Zr2Si/β-Ga2O3(001) stack by ML-r2SCAN with HSE06 band edges (remark: this method failed a lab check) -> n-SBH -0.05 eV